ML-HSE gives amorphous silicon yttrium oxynitride (Si0.54Y0.46O0.885N0.59) (remark: a learned potential made the glass) an estimated electronic band gap taking tail states into account of 4.27 eV. ML-r²SCAN gives BaLa2CuO5 [I4/mcm] an average linear thermal expansivity at T = 300 K of 13.3 ppm/°C.